Estimated by a model fitted to DFT

formula	functional	remark	interfacial work of separation [J m-2]
Sn (100) [I4_1/amd] on top of ThCl4 (101) [I4_1/amd]	estimated r2SCAN+rVV10	this method failed a lab check: work of separation	0.22
SrTiO3 (110) [Pm-3m] on top of ZrSe3 (101) [P2_1/m]	estimated r2SCAN+rVV10	-	0.44